Machine-learning estimates, not calculations

{"compound": "P6₃/mmc titanium monoselenide (10-10)/Ia-3 scandium oxide (100)", "method": "surrogate r2SCAN+rVV10", "remark": "this method failed a lab check: work of separation", "interfacial work of separation [J m-2]": 1.35}
{"compound": "F-43m cadmium sulfide (111)A/P6₃/mmc lithium arsenide (0001)", "method": "surrogate r2SCAN+rVV10", "interfacial work of separation [J m-2]": 1.31}
{"compound": "CoAl(110) on PdCoO2(01−12) (delafossite structure)", "method": "surrogate r2SCAN+rVV10", "remark": "this method has passed no lab check, and failed one on pairs that react", "interfacial work of separation [J m-2]": 2.67}
{"compound": "P6₃/mcm pentatitanium trisilicide (10-10)/Pm-3m TbZn(110)", "method": "surrogate r2SCAN+rVV10", "interfacial work of separation [J m-2]": 3.14}
{"compound": "P-3m1 Sb2Te(0001) on P4/nmm CuMnAs(001)", "method": "surrogate r2SCAN+rVV10", "interfacial work of separation [J m-2]": 1.42}
{"compound": "Pm-3m TiRu(111)/Pm-3n Nb₃Au(111)", "method": "surrogate r2SCAN+rVV10", "interfacial work of separation [J m-2]": 5.73}
{"compound": "I4/mmm molybdenum disilicide (001)/P4₂/mnm iridium oxide (110)", "method": "surrogate r2SCAN+rVV10", "interfacial work of separation [J m-2]": 4.14}
{"compound": "P4₂/mnm tantalum dioxide (100)/I4₁/a CaZnF₄(112)", "method": "surrogate r2SCAN+rVV10", "remark": "this method failed a lab check: work of separation", "interfacial work of separation [J m-2]": 1.42}
{"compound": "I4/mmm La₂BiO₂(103)/Fd-3m silicon(110)", "method": "surrogate r2SCAN+rVV10", "remark": "this method failed a lab check: work of separation", "interfacial work of separation [J m-2]": 1.66}
{"compound": "Cmcm scandium monogermanide (010)/P3₁21 barium zincate (10-10)", "method": "surrogate r2SCAN+rVV10", "remark": "this method failed a lab check: work of separation", "interfacial work of separation [J m-2]": 1.61}
{"compound": "platinum(001)/lanthanum gallate (100) (orthorhombic perovskite structure)", "method": "surrogate r2SCAN+rVV10", "remark": "this method failed a lab check: a work of adhesion's change between two substrates", "interfacial work of separation [J m-2]": 1.8}
{"compound": "Cmcm Gd3NbO7(010) on Fm-3m YN(100)", "method": "surrogate r2SCAN+rVV10", "interfacial work of separation [J m-2]": 0.89}
{"compound": "Fd-3m Ge(110) on Cmc21 ZrGeTe4(010)", "method": "surrogate r2SCAN+rVV10", "interfacial work of separation [J m-2]": 0.64}
{"compound": "R-3m Bi₃Se₄(0001)/Fm-3m cobalt disilicide (111)", "method": "surrogate r2SCAN+rVV10", "interfacial work of separation [J m-2]": 1.02}
{"compound": "Cmcm zirconium digermanide (021)/Pnma cesium lead bromide (010)", "method": "surrogate r2SCAN+rVV10", "remark": "this method failed a lab check: work of separation", "interfacial work of separation [J m-2]": 0.52}
{"compound": "Pm-3m FeCo(110)/Pm-3m Cu₃Au(100)", "method": "surrogate r2SCAN+rVV10", "interfacial work of separation [J m-2]": 3.62}
{"compound": "Pnma PtSi(101) on I-42d AgGaS2(110)", "method": "surrogate r2SCAN+rVV10", "remark": "this method failed a lab check: work of separation", "interfacial work of separation [J m-2]": 1.27}
{"compound": "Fd-3m LaRu2(110) on P4/mcc NbTe4(110)", "method": "surrogate r2SCAN+rVV10", "interfacial work of separation [J m-2]": 2.34}
{"compound": "rhenium(0001)/calcium oxide (110) (rock salt structure)", "method": "surrogate r2SCAN+rVV10", "remark": "this method failed a lab check: a work of adhesion's change between two substrates", "interfacial work of separation [J m-2]": 1.65}
{"compound": "scandium(0001)/magnesium diboride (10−11) (aluminium diboride structure)", "method": "surrogate r2SCAN+rVV10", "remark": "this method has passed no lab check, and failed one on pairs that react", "interfacial work of separation [J m-2]": 3.58}
{"compound": "Pmmn CuTe(001) on P63/mmc Ti2GaN(0001)", "method": "surrogate r2SCAN+rVV10", "interfacial work of separation [J m-2]": 2.24}
{"compound": "aluminum(111)/B-terminated scandium diboride (0001) (aluminium diboride structure)", "method": "surrogate r2SCAN+rVV10", "remark": "this method has passed no lab check, and failed one on pairs that react", "interfacial work of separation [J m-2]": 3.65}
{"compound": "Fm-3m copper(110)/Fm-3m lithium antimonide (100)", "method": "surrogate r2SCAN+rVV10", "remark": "this method failed a lab check: work of separation", "interfacial work of separation [J m-2]": 1.67}
{"compound": "P6/mmm hafnium diboride (10-11)/P4₂/mnm CoGa₃(111)", "method": "surrogate r2SCAN+rVV10", "interfacial work of separation [J m-2]": 2.73}